{"compound": "Cu3Au (111)/ML MoSSe (S side down) junction", "method": "ML-r2SCAN+rVV10", "unrelaxed interfacial cleavage energy [J/m²]": 0.85}
{"compound": "melt-quenched amorphous Si0.8Sc0.2O1.16N0.5", "method": "ML-r²SCAN", "remark": "a learned potential made the glass", "ΔEf [eV atom⁻¹]": -2.42}